Predictions of a model fitted to DFT for known or invented materials:

Ca4Mg2ZrZn2 in C2/m
functional: ML-r2SCAN meta-GGA
mean sound speed: 2.61 km/s

Y3TlN2 in P63/mmc
functional: ML-r2SCAN meta-GGA
interband ε2 (0.75 eV): 17.9

V3O6(NbO4) in Pma2, (110) surface
functional: ML-r2SCAN+rVV10
estimated gap at face: 1.26 eV

CrAsSO3 in I-42m, T = 300 K
functional: ML-r2SCAN+rVV10
median free path (heat carriers): 27.6 nm

Li5PbO6 in C2/m
functional: ML-r2SCAN shifted to the HSE06 gap
estimated onset above band gap: 0.138 eV

C12Ag8Fe3N14O6 in P-1
functional: ML-r2SCAN+rVV10
hole density of states mass: 8.4 m_e

Li2AgSn in Fm-3m
functional: ML-r2SCAN meta-GGA
interband ε2 (1.5 eV): 2.62

GaVNi in I-4
functional: ML-r2SCAN meta-GGA
largest atomic moment: 1.15 μB

PuNb3Se8 in R3m
functional: ML-r2SCAN+rVV10
volume: 23.9 Å³ per atom

NbCo2PO8 in P-1
functional: ML-r2SCAN+U
bulk over shear modulus: 1.90

Sr2Ga4AgMoIr3W in P31m
functional: ML-r2SCAN meta-GGA
absorption of a small sphere in water (700 to 1350 nm): 4.13 μm²/μm³

La4ThUSi4Te4 in P3
functional: ML-r2SCAN meta-GGA
elastic constant (C11): 104 GPa